Surrogate-model predictions

| Formula | Method | Remark | Ideal work of separation [J/m²] |
|---|---|---|---|
| Pm-3m TiRe(100) on Cmcm InBr(010) | estimated r²SCAN+rVV10 | this method failed a lab check: work of separation | 1.63 |